These calculated values have been blurred a little, so none is exact.

Approximate HSE06 puts the binding energy (positive if they attract) (Fermi level at mid-gap) for the La–Y complex (La_{Ca}–Y_{Ca}) in cubic CaF2 at -0.67 eV.
In the approximate HSE06 description of the Al–La complex (Al_{Hf}–La_{Hf}) in ordered Hf0.5Zr0.5O2 (No. 7, compositionally ordered alloy) (remark: the host may rearrange around Al_Hf–La_Hf(0)), the binding energy (positive if they attract) (Al_Hf(0) + La_Hf(0) → Al_Hf–La_Hf(0)) is 2.14 eV.
Next is the N–vacancy complex (N_{O}–V_{O}) in monoclinic Ga2O3, where approximate HSE06 puts the binding energy (positive if they attract) (N_O(+1) + v_O(+2) → N_O–v_O(+3)) at about -0.1 eV.
For the F–vacancy complex (F_{O}–V_{Al}) in rhombohedral perovskite LaAlO3, we find the approximate PBE0 binding energy (positive if they attract) (F_O(+1) + v_Al(-3) → F_O–v_Al(-2)) to be about 1.1 eV.
When Ga on In's site next to Ga on In's site in bixbyite In2O3 (Ia-3) is treated with approximate HSE06, the binding energy (positive if they attract) (Fermi level at the host's own trapped hole's level) is -0.1 eV.
If approximate r2SCAN is used for the Au–H complex (Au_{Si}–H_{i}) in Si, the resulting binding energy (positive if they attract) (Au_Si(0) + H_i(+1) → Au_Si–H_i(+1)) is about 0.99 eV.
With exchange and correlation described by approximate r2SCAN, the binding energy (positive if they attract) (C_O(-1) + Hf_Al(+1) → C_O–Hf_Al(0)) for C on O's site next to Hf on Al's site in alpha-Al2O3 (R-3c) is about 1.59 eV.
For a system consisting of the F–N complex (F_{O}–N_{O}) in sinoite (Si2N2O), the approximate HSE06 binding energy (positive if they attract) (Fermi level at mid-gap) is about 0.78 eV.
With approximate HSE06, the binding energy (positive if they attract) (Mo_In(+2) + N_O(-1) → Mo_In–N_O(+1)) for the Mo–N complex (Mo_{In}–N_{O}) in bixbyite In2O3 (No. 206) is about 1.35 eV.
In the approximate HSE06 description of the As–Ga complex (As_{Ga}–Ga_{As}) in GaAs, the binding energy (positive if they attract) (As_Ga(+2) + Ga_As(-1) → As_Ga–Ga_As(+1)) is 1.70 eV.
Modelling the N–P complex (N_{O}–P_{Ge}) in α-quartz GeO2 (No. 152) with approximate r2SCAN, one finds that the binding energy (positive if they attract) (N_O(0) + P_Ge(+1) → N_O–P_Ge(+1)) is -0.1 eV.
Here the binding energy (positive if they attract) (Hf_Al(+1) + Hf_Al(+1) → Hf_Al–Hf_Al(+2)) for Hf on Al's site next to Hf on Al's site in α-Al2O3 (R-3c) is given by approximate PBE0 as about -0.60 eV.
The binding energy (positive if they attract) (Fermi level at the host's own trapped hole's level) that approximate HSE06 assigns to the Hf–Sc complex (Hf_{Zr}–Sc_{Zr}) in baddeleyite (ZrO2) (remark: the host may rearrange around Sc_Zr(+1)) is about -0.17 eV.
Within the approximate HSE06 approximation, the binding energy (positive if they attract) (Fermi level at the conduction band's bottom) for the N–vacancy complex (N_{P}–V_{P}) in InP takes the value about 0.16 eV.
In this work, the binding energy (positive if they attract) (O_i(-1) + O_i(0) → O_i–O_i(-1)) for the O–O complex (O_{i}–O_{i}) in α-quartz SiO2 (No. 154) at the approximate r2SCAN level is about 1.77 eV.
